Learned estimates of DFT results.

When the SiGe (Ge fraction 0.25)/Si0.78125Ge0.125Sn0.09375 interface grown on Si0.9375Sn0.0625(001) is calculated with ML-HSE06 with spin–orbit coupling (remark: this method failed a lab check), the electron barrier from the first layer into the second layer is 0.01 eV.

We ran ML-HSE06 with spin–orbit coupling on the InGaAs (In fraction 0.3125)/InAlAs (In fraction 0.875) interface grown on In0.6875Ga0.3125P(001) (remark: this method failed a lab check) and found that its electron barrier from the first layer into the second layer is -0.09 eV.

When In0.625Al0.1875Ga0.1875As/Al0.25Ga0.75P0.0625Sb0.9375 on InP(001) is calculated with ML-HSE06 with spin–orbit coupling (remark: this method failed a lab check), the electron barrier from the first layer into the second layer is 0.80 eV.

We ran ML-HSE06 with spin–orbit coupling on the In0.375Ga0.625As0.125Sb0.875/CdSeTe (Te fraction 0.3125) interface grown on AlP0.3125Sb0.6875(001) (remark: this method failed a lab check) and found that its electron barrier from the first layer into the second layer is -0.39 eV.

We ran ML-HSE06 with spin–orbit coupling on the MgZnO (Mg fraction 0.3125)/AlGaN (Al fraction 0.875) interface grown on Al0.9375Ga0.0625N(10−10) (remark: this method failed a lab check) and found that its electron barrier from the first layer into the second layer is 1.09 eV.

When the In0.4375Al0.3125Ga0.25As/In0.8125Al0.1875As0.9375P0.0625 interface grown on GaAs(001) is calculated with ML-HSE06 with spin–orbit coupling (remark: this method failed a lab check), the electron barrier from the first layer into the second layer is -0.26 eV.

When Cd0.375Mg0.625Te/CdTe on CdTe(001) is calculated with ML-HSE06 with spin–orbit coupling (remark: this method failed a lab check), the electron barrier from the first layer into the second layer is -0.58 eV.

When the InAs/Al0.1875Ga0.8125As0.5625Sb0.4375 interface grown on InP(001) is calculated with ML-HSE06 with spin–orbit coupling (remark: this method failed a lab check), the electron barrier from the first layer into the second layer is 0.76 eV.

When In0.875Al0.125P/Cd0.125Mg0.875Se on InP(001) is calculated with ML-HSE06 with spin–orbit coupling (remark: this method failed a lab check), the electron barrier from the first layer into the second layer is 0.43 eV.

We ran ML-HSE06 with spin–orbit coupling on the GaAsP (P fraction 0.125)/In0.5Al0.1875Ga0.3125P interface grown on InAs(001) (remark: this method failed a lab check) and found that its electron barrier from the first layer into the second layer is 0.43 eV.

When the InAsP (P fraction 0.8125)/AlP interface grown on GaAs(110) is calculated with ML-HSE06 with spin–orbit coupling (remark: this method failed a lab check), the electron barrier from the first layer into the second layer is 0.09 eV.

When Zn0.4375Cd0.5625Se/GaAs0.3125Sb0.6875 on AlP(110) is calculated with ML-HSE06 with spin–orbit coupling (remark: this method failed a lab check), the electron barrier from the first layer into the second layer is 0.24 eV.

We ran ML-HSE06 with spin–orbit coupling on the AlGaSb (Al fraction 0.3125)/In0.6875Ga0.3125As0.5625Sb0.4375 interface grown on GaAs(001) (remark: this method failed a lab check) and found that its electron barrier from the first layer into the second layer is -0.41 eV.

We ran ML-HSE06 with spin–orbit coupling on the MgS/GaAsP (P fraction 0.4375) interface grown on GaAs(001) (remark: this method failed a lab check) and found that its electron barrier from the first layer into the second layer is -0.30 eV.

When the SiGe (Ge fraction 0.3125)/HgZnSe (Hg fraction 0.0625) interface grown on InP(001) is calculated with ML-HSE06 with spin–orbit coupling (remark: this method failed a lab check), the electron barrier from the first layer into the second layer is 0.40 eV.

When the ZnCdTe (Zn fraction 0.0625)/MgTe interface grown on InSb(110) is calculated with ML-HSE06 with spin–orbit coupling (remark: this method failed a lab check), the electron barrier from the first layer into the second layer is 0.95 eV.

When the GaAs/InGaAs (In fraction 0.3125) interface grown on InP(110) is calculated with ML-HSE06 with spin–orbit coupling (remark: this method failed a lab check), the electron barrier from the first layer into the second layer is -0.07 eV.

When the Hg0.375Mg0.625S0.8125Se0.1875/AlAsP (P fraction 0.25) interface grown on GaP(001) is calculated with ML-HSE06 with spin–orbit coupling (remark: this method failed a lab check), the electron barrier from the first layer into the second layer is 0.41 eV.

We ran ML-HSE06 with spin–orbit coupling on the Al0.9375Ga0.0625As0.5P0.5/GaAs interface grown on GaP(001) (remark: this method failed a lab check) and found that its electron barrier from the first layer into the second layer is 0.45 eV.

When Al0.9375Ga0.0625Sb/In0.8125Ga0.1875As0.625Sb0.375 on In0.625Ga0.375As(001) is calculated with ML-HSE06 with spin–orbit coupling (remark: this method failed a lab check), the electron barrier from the first layer into the second layer is -0.89 eV.

When In0.25Al0.75N/Al0.125Ga0.875N on AlN(10−10) is calculated with ML-HSE06 with spin–orbit coupling (remark: this method failed a lab check), the electron barrier from the first layer into the second layer is 0.18 eV.

We ran ML-HSE06 with spin–orbit coupling on the GaPSb (Sb fraction 0.75)/In0.375Al0.375Ga0.25As interface grown on In0.375Al0.625As(001) (remark: this method failed a lab check) and found that its electron barrier from the first layer into the second layer is -0.38 eV.

We ran ML-HSE06 with spin–orbit coupling on MgS0.8125Se0.1875/Ge on Si0.5Ge0.5(001) (remark: this method failed a lab check) and found that its electron barrier from the first layer into the second layer is -0.34 eV.

When Si0.4375Ge0.5625/Si0.875Ge0.125 on Ge(110) is calculated with ML-HSE06 with spin–orbit coupling (remark: this method failed a lab check), the electron barrier from the first layer into the second layer is -0.28 eV.

When the In0.25Ga0.75As0.75Sb0.25/InGaAs (In fraction 0.875) interface grown on AlP0.3125Sb0.6875(110) is calculated with ML-HSE06 with spin–orbit coupling (remark: this method failed a lab check), the electron barrier from the first layer into the second layer is -0.18 eV.

We ran ML-HSE06 with spin–orbit coupling on the In0.125Al0.625Ga0.25N/AlGaN (Al fraction 0.0625) interface grown on GaN(0001) (remark: this method failed a lab check) and found that its electron barrier from the first layer into the second layer is -0.25 eV.

When the GaAsSb (Sb fraction 0.375)/GaAsSb (Sb fraction 0.5625) interface grown on In0.375Ga0.625As(001) is calculated with ML-HSE06 with spin–orbit coupling (remark: this method failed a lab check), the electron barrier from the first layer into the second layer is 0.13 eV.

When ZnSe0.125Te0.875/Al0.625Ga0.375As0.125Sb0.875 on InP(001) is calculated with ML-HSE06 with spin–orbit coupling (remark: this method failed a lab check), the electron barrier from the first layer into the second layer is -0.22 eV.

When the GaAs/Al0.9375Ga0.0625As0.8125P0.1875 interface grown on GaAs0.125P0.875(001) is calculated with ML-HSE06 with spin–orbit coupling (remark: this method failed a lab check), the electron barrier from the first layer into the second layer is -0.41 eV.

When the Ge/InAlP (In fraction 0.5) interface grown on GaAs(001) is calculated with ML-HSE06 with spin–orbit coupling (remark: this method failed a lab check), the electron barrier from the first layer into the second layer is 0.10 eV.

We ran ML-HSE06 with spin–orbit coupling on the AlGaSb (Al fraction 0.125)/In0.8125Al0.1875As0.3125P0.6875 interface grown on Al0.125Ga0.875Sb(110) (remark: this method failed a lab check) and found that its electron barrier from the first layer into the second layer is -0.70 eV.

We ran ML-HSE06 with spin–orbit coupling on the In0.375Ga0.625As0.3125P0.6875/ZnMgSe (Zn fraction 0.3125) interface grown on InP(110) (remark: this method failed a lab check) and found that its electron barrier from the first layer into the second layer is 0.64 eV.